ML estimates for real and hypothetical materials.

Calculations on melt-quenched amorphous 88.3SiO₂–7.8Na₂O–3.9B₂O₃ (mol%) with ML-r2SCAN with HSE06's shift (remark: a learned potential made the glass; this method failed a lab check) yield a predicted Tauc gap energy ET of 7.11 eV.

Calculations on AlLa₅O₁₃Si₂ [P2₁/m, #11] with ML-HSE06 yield a predicted band gap of 6.14 eV.

With ML-r2SCAN with HSE06's shift, we obtain for amorphous Sb20Ge5Te65S10 (remark: a learned potential made the glass; this method failed a lab check) a predicted Tauc gap energy ET of 0.60 eV.

Calculations on the (1 0 0) facet of Ge₇Pb₂Te₁₀ [P4/mmm, #123] with ML-r2SCAN+rVV10 yield an E_surf of 0.32 J/m2.

Calculations on the Ti₂Pd/AlP (001) contact with ML-r2SCAN with HSE06 band edges (remark: this method failed a lab check) yield an n-type barrier height of 0.49 eV.

Calculations on F₄K₃O₂SnTl [Aea2, #41] with ML-r²SCAN yield an electronic dielectric permittivity εel (r2SCAN meta-GGA) of 2.75.

Calculations on Al0.0625Ga0.9375As0.8125P0.1875/Zn0.4375Cd0.5625S on GaAs(001) with ML-HSE06 with spin–orbit coupling (remark: this method failed a lab check) yield a conduction band offset ΔEc (positive if lower in the first layer) of -0.43 eV.

Calculations on melt-quenched amorphous 57.3SiO₂–38.5SrO–4.2Ta₂O₅ (mol%) with ML-r²SCAN (remark: a learned potential made the glass) yield an energy of formation per atom of -3.10 eV atom⁻¹.

With ML-r2SCAN+rVV10, we obtain for Be₈Cd₈O₁₅Se [C2, #5] a bulk modulus B of 147 GPa.

Calculations on Sr₅Tl₃ [I4/mcm, #140] with ML-r²SCAN yield a bulk modulus B of 23.1 GPa.

With ML-r²SCAN, we obtain for largely disordered LuW on HfO₂ (remark: a learned potential made the glass; this method failed a lab check) an EWF of 3.44 eV.

Calculations on a-Mo₆₇B₁₄Ti₁₉ with ML-r²SCAN (remark: a learned potential made the glass; the modulus is about 15% above a fully relaxed glass's) yield a tensile modulus of 169 GPa.

With ML-r²SCAN, we obtain for MgP₈S₂₄Sc₂ [Cmc2₁, #36] an optical dielectric constant of 4.69.

With ML-r2SCAN and r2SCAN+rVV10, we obtain for boron monoselenide [P6₃/mmc, #194] a static relative permittivity of 6.9.

With ML-r2SCAN+U and HSE06, we obtain for AmBa₃Ce₃O₂₃P₂Zr₅ [C2/c, #15] a static relative permittivity of 22.2.

With ML-r2SCAN+rVV10 with HSE06 band edges, we obtain for monoclinic ZrSe₃ (001) deposited on cubic CrN (100) a valence band offset ΔEv (positive if lower in the substrate) of 0.10 eV.

With ML-r²SCAN, we obtain for CuSb₃Sn₂ [P3m1, #156] a plasma energy ħω_p of 2.64 eV.

Calculations on LiPdSn₄ [I4/mcm, #140] with ML-r2SCAN+rVV10 yield a G of 22.3 GPa.

With ML-HSE06, we obtain for Cᵢ in C₉H₉NO₃ [P1̄, #2] (remark: further charges may be stable) an acceptor level (0/−1) above Ev of 2.74 eV.

With ML-HSE06, we obtain for BCsO₄Ti [F4̄3m, #216] a predicted band gap of 5.61 eV.

With ML-r²SCAN, we obtain for the (0 1 3) facet of Ba₂GaInO₅ [Imma, #74] an E_surf of 1.15 J/m2.

With ML-r²SCAN, we obtain for MoRh3 on AlN(0001) an interfacial energy of 2.29 J/m2.

Calculations on Au₃Eu₄Pb₂Ta₂ [P3, #143] with ML-r²SCAN yield an E_form of -0.51 eV atom⁻¹.

Calculations on the (101̄0) facet of AsCu₁₈Zn₅Zr₃₀ [P3̄1m, #162] with ML-r²SCAN yield a work function φ of 3.76 eV.

Calculations on the MgCu₂/Ge (001) contact with ML-r2SCAN with HSE06 band edges (remark: this method failed a lab check) yield an n-type barrier height of 0.43 eV.

With ML-r2SCAN+rVV10, we obtain for CoRb₂Te₂ [P1̄, #2] a hole effective mass mp* of 5.3 mₑ.

Calculations on BiLiSe₂ [Fd3̄m, #227] with ML-r2SCAN+rVV10 yield a predicted band gap of 1.82 eV.

Calculations on N_O in BiCs₅Mo₄O₁₆ [C2/c, #15] with ML-r2SCAN with HSE06 band edges (remark: further charges may be stable) yield an acceptor level (0/−1) above Ev of 1.80 eV.

Calculations on S_P in BaP₁₀ [Cmc2₁, #36] with ML-HSE06 (remark: further charges may be stable) yield a donor level (+1/0) above Ev of 1.30 eV.

Calculations on SmErTa2O7 [Fd-3m] with ML-r²SCAN yield a bulk modulus B of 207 GPa.

Calculations on C15H13AgN8O3 [P-1] with ML-r²SCAN yield a static relative permittivity of 4.59.

With ML-r²SCAN, we obtain for Ni₄Sn₂Y [I4/mcm, #140] an E_form of -0.35 eV atom⁻¹.